About these data: all values are estimated by a machine-learned model of the named method and are neither calculated nor measured. Some random noise has been added.

With ML-estimated HSE06, the pairing energy (isolated neutral defects minus neutral pair, positive if bound) for a defect pair in germanium with one Cr atom in place of a host Ge atom next to the Te_Ge substitutional defect is about 1.7 eV.
System: the Ti_i defect paired with Br occupying one As site at nearest-neighbour distance in BAs (F-43m) (remark: all defects neutral); functional: ML-estimated HSE06; pair binding energy: 1.3 eV.
Applied to a defect pair in silicon with Li on the Si sublattice next to Ti occupying one Si site, ML-estimated HSE06 gives the pairing energy (isolated neutral defects minus neutral pair, positive if bound) as about 2.6 eV.
Estimated interfacial work of separation for NiAl(110) bonded to N-ended TaN(11-21) (ε-TaN structure) with a sheet density of 1.4e15 O atoms per cm² in between (remark: this method has passed no lab check, and failed one on pairs that react) (ML-estimated r2SCAN+rVV10): about 2.7 J/m².
Note on the Fe interstitial directly beside one Au atom in an interstitial position in Al2O3 (C2/m): association energy (energy released on pairing, with all species neutral) with ML-estimated HSE06 is 2.8 eV.
At the ML-estimated HSE06 level, the complex binding energy (sum of the two neutral formation energies minus that of the neutral pair) for N at an interstitial site next to interstitial Mn in zinc-blende GaAs is 2.8 eV.
Turning to Si on the Sc sublattice with interstitial O as its nearest neighbour in bixbyite Sc2O3, the ML-estimated HSE06 pairing energy (isolated neutral defects minus neutral pair, positive if bound) amounts to 3.75 eV.
With ML-estimated r2SCAN, the segregation energy per atom (most stable interface position minus a position inside the semiconductor) for a single Fe interstitial at the interface that Si(110) forms with ZrSi2 (remark: an idealized interface) is -2.4 eV.
According to ML-estimated r2SCAN, the relaxed work of separation (impurity left on the energetically preferred surface) for Ta(110)/M′-fergusonite-type YTaO4(010) with 1.9e14 atoms/cm² of F between film and substrate (remark: not checked against measurements) equals 1.0 J/m2.
When a vacancy with two Al and one B on neighbouring lattice sites in germanium is treated with ML-estimated HSE06, the total binding energy (fully separated minus clustered, neutral charge states throughout) is 1.2 eV.
At the ML-estimated HSE06 level, the binding energy (energy released when two neutral defects form a neutral pair) for the 1NN complex of Na on the Si sublattice with a single N atom replacing Ge in SiGe, ordered as zinc blende (the real alloy is random) is about 2.8 eV.
Checked the ML-estimated r2SCAN dopant segregation energy (best interface site relative to the semiconductor interior, negative if the interface is preferred) for Te occupying one Si site at the junction of Ca and Si(110) (remark: an idealized interface) and got about -4.47 eV.
For the pairwise binding energy for the 1NN complex of an extra Ta atom between lattice sites with the Fe interstitial in HfZrO4 (Pc) (remark: all defects neutral), the ML-estimated HSE06 value is 0.4 eV.
System: the amorphous Sc0.6La0.4O1.5/Si(001) heterointerface hosting a single Ti interstitial (remark: an idealized interface; a learned potential made the glass); functional: ML-estimated r2SCAN; segregation energy (dopant energy at the best interface site minus that inside the semiconductor): -2.07 eV.
For TiAl(101)/Ti2N(101) (anti-rutile structure) with an amount of H equivalent to 0.44 ML between film and substrate (remark: this method has passed no lab check, and failed one on pairs that react), ML-estimated r2SCAN+rVV10 gives the relaxed adhesion energy (work per area to split the interface, minimized over which surface keeps the impurity) as about 2.5 J/m².
The table lists the ML-estimated r2SCAN+rVV10 relaxed separation energy per unit area for Rh(111) bonded to HfO2(001) (tetragonal zirconia structure) with 9.2 Cl atoms per square nanometre in between (remark: this method failed a lab check: a work of adhesion's change between two substrates) as 0.39 J/m².
The ML-estimated HSE06 value of the incremental binding energy (separate cluster and interstitial minus the combined complex, all neutral) for Pt at an interstitial site added to the vacancy-centred Se4V cluster in germanium is 1.54 eV.
Method: ML-estimated HSE06; property: neutral-state binding energy; structure: the Sn_Zn substitutional defect and a single Ta atom replacing Zn side by side in ZnS (F-43m); value: about 1.6 eV.
